All values below are estimates from a machine-learned model of what the named method would give, not calculations or measurements. Some random noise has been added.

The surrogate r2SCAN separation energy per unit area (after relaxation, impurity kept on the side that minimizes the energy) for Ag(001) on rutile-type IrO2(101) with 2/3 ML of P between them (remark: not checked against measurements) is 1.11 J/m2.
Surrogate r2SCAN puts the relaxed separation work for TiN(001) in contact with Ru-ended caesium chloride-type RuSi(111) across an interface containing 1.3e15 atoms/cm² of S (remark: not checked against measurements) at about 0.9 J/m².
The short answer is that the surrogate r2SCAN+rVV10 relaxed work of separation (cost per unit area of detaching the film, with the impurity on the more favourable face) for a layer of W(110) on a substrate of PtSi(111) (MnP structure) with a sheet density of 6.8e14 S atoms per cm² sandwiched between them (remark: this method has passed no lab check, and failed one on pairs that react) is 1.07 J/m2.
The work of separation (relaxed separated slabs minus the joined interface, per unit area, with the impurity on its preferred side) for the Sn(100)/C49-type TiSi2(001) interface with 7.4 atoms of P per square nanometre (remark: this method has passed no lab check, and failed one on pairs that react), according to surrogate r2SCAN+rVV10, is about 0.7 J/m2.
In the surrogate r2SCAN description of TiAl(101) on ZrO2(210) (polar orthorhombic hafnia structure) with O impurities at 1.2e15 cm⁻² between them (remark: not checked against measurements), the relaxed work of separation (impurity left on the energetically preferred surface) is 1.1 J/m².
For the relaxed work of separation of the Cu(111)/orthorhombic perovskite-type LaGaO3(100) interface after the addition of 1.2e15 S atoms per square centimetre (remark: this method failed a lab check: a work of adhesion's change between two substrates), surrogate r2SCAN+rVV10 yields 0.5 J/m².
Note that the surrogate r2SCAN+rVV10 relaxed separation work (lower of the values for leaving the impurity on the film or on the substrate) for Ni(001) in contact with ZrO2(101) (tetragonal zirconia structure) across an interface containing 1/4 ML of F (remark: this method failed a lab check: a work of adhesion's change between two substrates) is about 1.32 J/m².
Density functional theory with surrogate r2SCAN puts the relaxed work of separation for an interface holding 6.7e14 atoms/cm² of B between Ru(0001) and B-ended HfB2(0001) (aluminium diboride structure) (remark: not checked against measurements) at 3.0 J/m².
If you need the relaxed work of separation for Pt(111) deposited over 5.3 Cl atoms per square nanometre on A-type sesquioxide-type La2O3(0001) (remark: not checked against measurements), surrogate r2SCAN gives about 0.59 J/m2.
Method: surrogate r2SCAN; property: separation energy per unit area (after relaxation, impurity kept on the side that minimizes the energy); structure: Sr-ended SrHfO3(101) (orthorhombic perovskite structure) covered first with 5.3e14 atoms/cm² of N and then with Co(0001) (remark: not checked against measurements); value: about 1.0 J/m2.
Based on surrogate r2SCAN+rVV10, the relaxed work of adhesion for CuAu(101) on Hf-ended aluminium diboride-type HfB2(0001) with 7.8e14 F atoms per square centimetre where the two meet (remark: this method has passed no lab check, and failed one on pairs that react) is estimated at 0.9 J/m².
If surrogate r2SCAN+rVV10 is used for the Cd(0001)-on-LiNbO3(11-20) (lithium niobate structure) interface carrying 13.5 atoms/nm² of Al (remark: this method failed a lab check: a work of adhesion's change between two substrates), the resulting relaxed work of separation (impurity left on the energetically preferred surface) is 1.0 J/m2.
The work of separation after relaxation for the Pt(111)/monoclinic tungsten trioxide-type WO3(010) stack with 5.4 atoms/nm² of Cl between the layers (remark: not checked against measurements), according to surrogate r2SCAN, is 0.30 J/m².
Our surrogate r2SCAN+rVV10 estimate of the work of separation (relaxed, with the impurity staying on whichever surface gives the lower energy) for the Os(0001)/PdCoO2(01-12) (delafossite structure) stack with S at a coverage of 1/4 ML between the layers (remark: this method has passed no lab check, and failed one on pairs that react) is 0.6 J/m².
The surrogate r2SCAN data give the interfacial work of separation (both surfaces relaxed, impurity retained by the one that binds it more strongly) for an overlayer of Ru(0001) on rutile-type TiO2(110) with 1.3e15 atoms/cm² of F at the buried interface (remark: not checked against measurements) as about 0.22 J/m2.
Note that the surrogate r2SCAN+rVV10 relaxed work of adhesion for an interface holding 6.5e14 N atoms per square centimetre between In(101) and TaN(10-10) (tungsten carbide structure) (remark: this method has passed no lab check, and failed one on pairs that react) is about 1.3 J/m².
The relaxed interfacial work of separation that surrogate r2SCAN+rVV10 assigns to Ag(111) on TiSi2(111) (C49 structure) with 4.9e14 atoms/cm² of O between them (remark: this method has passed no lab check, and failed one on pairs that react) is 1.4 J/m2.
